Output of a DFT surrogate for possibly hypothetical materials (not calculations):

| Compound | Functional | Remark | Predicted Tauc gap [eV] |
|---|---|---|---|
| non-crystalline (TeO2)0.36(MgO)0.3(ZnO)0.2(WO3)0.14 | ML-r2SCAN with HSE06's shift | a learned potential made the glass; this method failed a lab check | 3.94 |
| non-crystalline (ZrO2)0.54(PbO)0.46 | ML-r2SCAN with HSE06's shift | a learned potential made the glass; this method failed a lab check | 3.24 |
| amorphous La89Zr11 oxynitride with 16% N | ML-r2SCAN with HSE06's shift | a learned potential made the glass; this method failed a lab check | 3.24 |
| non-crystalline P0.58B0.42O0.64N0.96 | ML-r2SCAN with HSE06's shift | a learned potential made the glass; this method failed a lab check | 4.84 |
| non-crystalline Si0.51Y0.19Mg0.18B0.12O1.17N0.33 | ML-r2SCAN with HSE06's shift | a learned potential made the glass; this method failed a lab check | 5.26 |
| non-crystalline (TeO2)0.576(SiO2)0.337(Na2O)0.06(Al2O3)0.027 | ML-r2SCAN with HSE06's shift | a learned potential made the glass; this method failed a lab check | 3.78 |
| non-crystalline (SiO2)0.81(La2O3)0.19 | ML-r2SCAN with HSE06's shift | a learned potential made the glass; this method failed a lab check | 6.53 |
| non-crystalline Ge30Te44S26 (at.%) | ML-r2SCAN with HSE06's shift | a learned potential made the glass; this method failed a lab check | 0.78 |
| non-crystalline As5Sb29Se66 (at.%) | ML-r2SCAN with HSE06's shift | a learned potential made the glass; this method failed a lab check | 1.29 |
| non-crystalline (Ta2O5)0.754(SiO2)0.246 | ML-r2SCAN with HSE06's shift | a learned potential made the glass; this method failed a lab check | 4.76 |
| amorphous Hf52Y48 oxynitride with 20% N | ML-r2SCAN with HSE06's shift | a learned potential made the glass; this method failed a lab check | 3.88 |
| non-crystalline Y0.5Sr0.5O0.761N0.326 | ML-r2SCAN with HSE06's shift | a learned potential made the glass; this method failed a lab check | 2.79 |
| non-crystalline (HfO2)0.61(SiO2)0.23(ZrO2)0.16 | ML-r2SCAN with HSE06's shift | a learned potential made the glass; this method failed a lab check | 5.52 |
| non-crystalline (CaO)0.56(SiO2)0.44 | ML-r2SCAN with HSE06's shift | a learned potential made the glass; this method failed a lab check | 6.07 |
| amorphous Al77Mg18Sr5 oxynitride with 13% N | ML-r2SCAN with HSE06's shift | a learned potential made the glass; this method failed a lab check | 4.68 |
| amorphous Si64W36 oxide | ML-r2SCAN with HSE06's shift | a learned potential made the glass; this method failed a lab check | 4.44 |